# A fitted model's guesses for materials that may not exist

| crystal | symmetry | theory | B/G ratio |
|---|---|---|---|
| Rh6 V1 | R-3m | ML-r²SCAN | 1.87 |